Machine-learning estimates, not calculations

According to ML-predicted HSE06, Co hopping between interstitial positions in 4H-silicon carbide (q = 0) has a migration barrier of 1.5 eV.
According to surrogate r²SCAN, Ag hopping between interstitial positions in cuprite cuprous oxide (q = +1) has a migration barrier of 0.33 eV.
At the estimated HSE06 level, a C–I defect pair (C_i–I_As) in cubic aluminum arsenide shows a pairing energy (neutral pair from neutral constituents, > 0 is attractive) of 2.8 eV.
According to ML-estimated HSE06, a Na–Be defect pair (Na_i–Be_Al) in alpha-alumina [R-3c] has a pairing energy (Be_Al^{-} + Na_i^{-} -> (Be_Al-Na_i)^{2-}, > 0 is attractive) of 0.24 eV.
At the surrogate HSE06 level, Cd on Ga's site next to Hf on Ga's site in wurtzite GaN [P63mc] shows a pairing energy (neutral pair from neutral constituents, > 0 is attractive) of 3.29 eV.
According to estimated HSE06, Ge on Si's site next to Na on Si's site in alpha-quartz SiO2 [P3221] has a pairing energy (neutral pair from neutral constituents, > 0 is attractive) of 0.54 eV.
According to ML-predicted HSE06, a Cl–N defect pair (Cl_i–N_O) in alpha-quartz germanium dioxide has a pairing energy (N_O^{0} + Cl_i^{0} -> (N_O-Cl_i)^{0}, > 0 is attractive) of 2.24 eV.
At the ML-predicted HSE06 level, a Ni–Zr defect pair (Ni_i–Zr_Hf) in m-hafnium oxide (remark: shallow levels aren't counted) shows a (2+/3+) triple donor level above the valence band of 1.02 eV.
According to estimated HSE06, Lu on Si's site next to interstitial vanadium (V, which isn't a vacancy) in zinc-blende SiGe [F-43m] (an ordered alloy) (remark: shallow levels aren't counted) has a (0/+) donor level above the valence band of 0.56 eV.
At the estimated HSE06 level, a vanadium interstitial defect next to substitutional Te in diamond cubic silicon [Fd-3m] shows a pairing energy (Te_Si^{+} + vanadium_i^{0} -> (Te_Si-vanadium_i)^{+}, > 0 is attractive) of 1.02 eV.
At the ML-HSE06 level, a W–Ag defect pair (WZr–AgHf) in monoclinic HfZrO4 (HZO) [Pc] (modeled as an ordered alloy) shows a pairing energy (n-type limit, EF = Ec, > 0 is attractive) of -0.98 eV.
At the surrogate HSE06 level, a Mg–As defect pair (MgZn–AsSe) in zincblende zinc selenide shows a pairing energy (EF = Ev + Eg/2, > 0 is attractive) of 0.06 eV.
According to ML-estimated HSE06, an O–Cl defect pair (O_i–Cl_S) in molybdenite (molybdenum disulfide) [P63/mmc] (remark: shallow levels aren't counted) has a (0/+) donor level above the valence band of 0.92 eV.
At the ML-estimated HSE06 level, S on O's site next to S on O's site in bixbyite In2O3 [Ia-3] shows a pairing energy (S_O^{0} + S_O^{0} -> (S_O-S_O)^{0}, > 0 is attractive) of 0.21 eV.
According to ML-predicted HSE06, As on N's site next to Ga on Al's site in wurtzite AlN [P63mc] (remark: shallow levels aren't counted) has a (2+/3+) triple donor level above the valence band of 0.48 eV.
According to ML-HSE06, a Cr–Mg defect pair (Cr_i–Mg_Zn) in zincite (zinc oxide) has a pairing energy (neutral pair from neutral constituents, > 0 is attractive) of 0 eV.